At the ML-HSE06 + spin-orbit coupling level, the InAs/In0.875Al0.125As0.8125P0.1875 heterojunction grown on GaAs(001) (remark: this method failed a lab check) shows a hole barrier from the first layer into the second of 0.2 eV.
According to ML-r2SCAN+rVV10, cesium manganese neptunium sulfide (Cs2MnNp2S6) (C2/m, No. 12) has a hole mass of 9 m_e.
According to ML-r²SCAN, the Al-Be-Sn compound Al2Be4Sn3 (C2/m, No. 12) has a plasma frequency of 7.1 eV.
According to ML-r2SCAN+rVV10, the Ca(111)–MgB2(10−11) (aluminium diboride structure) interface (remark: this method failed a lab check) has a work of separation of 1.8 J/m².
According to ML-r²SCAN, amorphous yttrium strontium oxynitride (Y0.93Sr0.07O0.859N0.404) (remark: a learned potential made the glass) has a static dielectric constant of 20.
At the ML-r²SCAN level, calcium gallium germanide (CaGa2Ge) (P4/nmm, No. 129) shows a plasma frequency of 4.8 eV.
According to ML-r²SCAN, a (10-11) slab of ordered Hf0.25Zr0.75C (R-3m, No. 166) has a work function of 3.3 eV.
At the ML-HSE level, K2Tc3S6 (C2/c) shows a predicted band gap of 1.8 eV.
According to ML-r²SCAN, the (110) surface of Ti4ZnGe4O17 (Pmmm) (from the bulk band edges) has an ionization potential of 7.9 eV.
According to ML-r2SCAN and HSE06, barium lutetium oxide (BaLu2O4) (Fd-3m, No. 227) has a static dielectric constant of 15.
At the ML-r2SCAN+rVV10 with HSE06 band edges level, R32 Ni3Se2(10-11) on Fm-3m CaS(100) (remark: this method failed a lab check) shows an electron barrier of 1.7 eV.
According to ML-r2SCAN+rVV10, sodium plutonium zirconium telluride (Na3PuZr2Te6) (C2/m, No. 12) has a predicted band gap of 0.0 eV.